Machine-learning estimates for known or invented materials:

ML-r2SCAN run on intermetallic Sc2Ni3Cd in Fmmm, #69 finished: permittivity at 633 nm (ε2) = 19.8
ML-r2SCAN run on RhZn in Pm-3m finished: permittivity at 633 nm (ε2) = 11.8
ML-r2SCAN run on Zr12TaB3C8 in Cmcm, #63 finished: permittivity at 633 nm (ε2) = 17.0
ML-r2SCAN run on V4Mn3Co in Pmmm finished: permittivity at 633 nm (ε2) = 22.0